CsZnCl3 (Cmc21) was studied in ML-r2SCAN with spin–orbit coupling, where its conduction spin splitting equals 0.0 meV.

C20H22N2O10 (P-1) was studied in ML-r2SCAN with spin–orbit coupling, where its conduction spin splitting equals 0.0 meV.